Machine-learning estimates, not calculations

{"compound": "TiN(001)/HfSiO4(101)", "method": "surrogate r2SCAN+rVV10", "remark": "this method failed a lab check: a work of adhesion's change between two substrates", "work of separation [J/m²]": 1.31}